A fitted model's guesses for real and hypothetical materials.

orthorhombic BiSr [Pnma, no. 62] / ML-r2SCAN (remark: without LO-TO splitting) / top optical phonon: 134 cm⁻¹
interface of MgS0.6875Se0.3125 with Si, (001) orientation, at the in-plane lattice constant of Si0.5Ge0.5 / ML-HSE06+SOC (remark: this method failed a lab check) / electron barrier from the first layer into the second: -0.71 eV
Fm-3m DyH2(111) on P63/mmc Cd(0001) / ML-r²SCAN+rVV10 (remark: this method failed a lab check) / work of separation: 1.13 J/m²
monoclinic AlPO4 (aluminum phosphate) [C2/m, no. 12], O self-interstitial, at the allowed chemical potentials that minimize its formation energy / ML-r²SCAN with HSE06 band edges (remark: further charges may be stable) / formation energy with Fermi level in mid gap: 3.32 eV